SbSi<sub>3</sub> in contact with a-HfSiO<sub>4</sub> / ML-DFT (r2SCAN) (remark: a learned potential made the glass; this method failed a lab check) / effective work function 4.20 eV
Y<sub>3</sub>Al<sub>5</sub>O<sub>12</sub>(110)/Ca<sub>2</sub>Si(011) / ML-r2SCAN+rVV10 (remark: this method failed a lab check) / work of separation 2.13 J/m²